| crystal | functional | remark | electron barrier [eV] |
|---|---|---|---|
| film of LaS(100) on MgAl$_2$C$_2$(10$\bar{1}$1), fit 3 | ML-r²SCAN+rVV10 with HSE06 band edges | this method failed a lab check | 1.1 |